Crystal	Space group	System	Theory	Remark	Result
AlNaO2	I41/amd	-	ML-r²SCAN	-	ionic dielectric constant 7.8
C2CuLa3Nb3Si	P1	-	ML-r²SCAN	-	R at λ = 633 nm 50.5 %
AlN2Y	Pmc21	V_Al	ML-HSE	further charges may be stable	donor ionization energy (1+/0) 2.14 eV
Bi25In27O	P1	-	ML-r2SCAN+rVV10	-	cohesion energy 2.68 eV/atom
Bi2S5Si	P21/c	-	ML-r²SCAN	-	∂E_g/∂p -97 meV/GPa
BaCo2In3Y3	P-62m	-	ML-r²SCAN	-	average sound velocity 2.21 km/s
Ti7Mn8Zr	Pm-3m	-	ML-r²SCAN	-	volume 14.7 Å³/atom
I4MnSn	C2/m	-	ML-r2SCAN+U+rVV10 shifted to the HSE06 gap	-	zero-frequency electronic birefringence Δn(0) 0.109